## SiO2/HfO2 (amorphous, oxide dipole layer with Ra/Cs = 75/25)
ML-r²SCAN results
remark: a learned potential made the glass; this method failed a lab check; the HfO2 is largely crystalline
ΔVt: -1.47 V